Q: What does ML-DFT-HSE06 give for selenium incorporated on the phosphorus sublattice in cubic AlP [F-43m, cubic] (remark: further charges may be stable)?
A: The (−1/0) defect level above the top of the valence band is 2.6 eV.

Task: estimate the ML-DD-RSH-CAM result for a fluorine monovacancy in hexagonal Ba2TaF9 [P-62m, hexagonal] (remark: further charges may be stable).
Answer: (−1/0) defect level above the top of the valence band 9.3 eV

Q: What does ML-DFT-HSE06 give for a native selenium interstitial in orthorhombic Cu2CdGeSe4 (remark: further charges may be stable)?
A: The (−1/0) defect level above the top of the valence band is 1.1 eV.

Task: estimate the ML-r2SCAN+rVV10 with HSE06 band edges result for Bi on Sb's site in KSb [P21/c] (remark: further charges may be stable).
Answer: (−1/0) defect level above the top of the valence band 1.2 eV

Q: What does ML-r2SCAN with HSE06 band edges give for carbon incorporated on the phosphorus sublattice in hexagonal SrAgP [P6_3/mmc, hexagonal] (remark: further charges may be stable)?
A: The (−1/0) defect level above the top of the valence band is 0.0 eV.

Q: What does ML-r2SCAN with HSE06 band edges give for platinum incorporated on the oxygen sublattice in orthorhombic SiO2 [C222_1, orthorhombic] (remark: further charges may be stable)?
A: The (−1/0) defect level above the top of the valence band is 5.7 eV.

Q: What does ML-r2SCAN+rVV10 with HSE06 band edges give for magnesium incorporated on the cadmium sublattice in tetragonal AgCd2AlTe4 [I-42m, tetragonal] (remark: further charges may be stable)?
A: The (−1/0) defect level above the top of the valence band is 2.1 eV.

Task: estimate the ML-r2SCAN with HSE06 band edges result for Mg on Ag's site in AgMgP3O9 [P-6c2] (remark: further charges may be stable).
Answer: (−1/0) defect level above the top of the valence band 4.6 eV